These calculated values have been blurred a little, so none is exact

bixbyite In2O3, molybdenum replacing an indium atom paired with interstitial oxygen by approximate HSE06 → defect-pair binding energy for Mo_In(+1) + O_i(0) + e⁻ → Mo_In–O_i(0) 2.61 eV